Learned estimates of DFT results for known or invented materials (not simulated directly):

formula  functional  unrelaxed separation energy per unit area [J m⁻²]
Os (0001)/1L-PbI2 contact  ML-r2SCAN+rVV10  0.61
monolayer phosphorene on Ru(10-10)  ML-r2SCAN+rVV10  5.21
monolayer MoSSe (Se side down) on PdTe2  ML-r2SCAN+rVV10  0.30
monolayer GaS on TiN(100)  ML-r2SCAN+rVV10  0.70
Cu (111)/1L-GeS contact  ML-r2SCAN+rVV10  1.14
Ru (11-20)/1L-Bi2Se3 contact  ML-r2SCAN+rVV10  5.01
NiSi2 (111)/1L-MoTe2 contact  ML-r2SCAN+rVV10  0.44
Mg (0001)/1L-BiOCl contact  ML-r2SCAN+rVV10  0.33
TiS2/1L-SnS contact  ML-r2SCAN+rVV10  0.40
Rh (111)/1L-BiOI contact  ML-r2SCAN+rVV10  0.82
Pt (100)/1L-PbI2 contact  ML-r2SCAN+rVV10  1.54
monolayer phosphorene on In(001)  ML-r2SCAN+rVV10  0.47